ML-DFT (r2SCAN) predicts that Ba3Cs2K2Mo2O16Pu2 [R-3m] has a conduction-band effective mass of 10 m0. ML-r2SCAN+rVV10 gives La0.54Al0.38Zr0.08O1.54 glass (remark: a learned potential made the glass) a tensile modulus of 93 GPa. ML-r2SCAN+rVV10 predicts that amorphous Sb40Ga14Se26Te20 (remark: a learned potential made the glass) has a density of 5.5 g cm⁻³. ML-HSE06 + spin-orbit coupling predicts that In0.75Al0.25As/Al0.875Ga0.125As0.75Sb0.25 on InP(001) (remark: this method failed a lab check) has a ΔEc (Al0.875Ga0.125As0.75Sb0.25 relative to In0.75Al0.25As) of 0.6 eV. ML-hybrid DFT (HSE06) predicts that CaO8Se2Zn [C2/m] has a predicted bandgap of 5.0 eV. ML-DFT (r2SCAN) predicts that YGa2 on AlGaN2(0001) has an interface energy per unit area of 1.0 J/m². ML-DFT (r2SCAN) gives Au3CuNi8Pd12 [Pnnn] a plasma frequency ωp of 4.9 eV. ML-DFT (r2SCAN) predicts that glassy cobalt-boron-carbon-sulfur (65 at.% Co, 21 at.% B, 6 at.% C and 8 at.% S) (remark: a learned potential made the glass) has a formation energy per atom (E_form) of 0.0 eV atom⁻¹.